Estimated by a model fitted to DFT

hexagonal lanthanum(0001) covered by tungsten carbide (10$\bar{1}$1)
functional: surrogate r2SCAN+rVV10
work of separation: 3.18 J/m²